Neural-network predictions for known or invented materials.

KGa2Cu14C6 (P3)
functional: ML-DFT (PBEsol)
resistivity ρ at 300 K: 11.9 uOhm cm